Within ML-r2SCAN+rVV10, La3CoTe (I-43m) is found to have a bulk elastic modulus of 50 GPa.

Within ML-r2SCAN+rVV10, a Ni3B (001)/KBr (100) junction (remark: this method failed a lab check) is found to have an ideal work of separation of 0.6 J m⁻².